Machine-learning estimates, not calculations

trinickel diselenide (11-20) deposited on diniobium carbide (011) was studied in ML-predicted r2SCAN+rVV10, where its work of separation equals 3.59 J/m². I4/mcm W5Si3(100) on Cmcm CrB(111) was studied in ML-predicted r2SCAN+rVV10, where its work of separation equals 3.04 J/m². Within ML-predicted r2SCAN+rVV10, tungsten disilicide (101) deposited on lanthanum monosulfide (100) is found to have a work of separation of 2.03 J/m². Within ML-predicted r2SCAN+rVV10, sodium chloride (100) deposited on iron disulfide (100) is found to have a work of separation of 0.5 J/m². palladium silicide (0001) with a platinum(001) overlayer was studied in ML-predicted r2SCAN+rVV10 (remark: this method has passed no lab check, and failed one on pairs that react), where its work of separation equals 3.85 J/m². Within ML-predicted r2SCAN+rVV10, lanthanum tristannide (100) deposited on Ba$_{4}$As$_{2}$O(101) (remark: this method failed a lab check: work of separation) is found to have a work of separation of 0.99 J/m². Within ML-predicted r2SCAN+rVV10, Fm-3m TiC(100) on Pnma BaBr2(100) (remark: this method failed a lab check: work of separation) is found to have a work of separation of 0.3 J/m². Within ML-predicted r2SCAN+rVV10, vanadium monoboride (010) deposited on dititanium nitride (110) is found to have a work of separation of 5.24 J/m². Within ML-predicted r2SCAN+rVV10, tantalum disilicide (0001) deposited on PZT 50/50 (110) [perovskite (100)] (remark: this method failed a lab check: work of separation) is found to have a work of separation of 1.77 J/m². Within ML-predicted r2SCAN+rVV10, silver thiophosphate (010) deposited on RbLaO$_{2}$(0001) is found to have a work of separation of 0.35 J/m². titanium aluminide (001) deposited on magnesium stannide (110) was studied in ML-predicted r2SCAN+rVV10 (remark: this method failed a lab check: work of separation), where its work of separation equals 2.49 J/m². Hf$_{5}$Si$_{3}$(10-10) deposited on yttrium platinum antimonide (110) was studied in ML-predicted r2SCAN+rVV10 (remark: this method failed a lab check: work of separation), where its work of separation equals 2.88 J/m².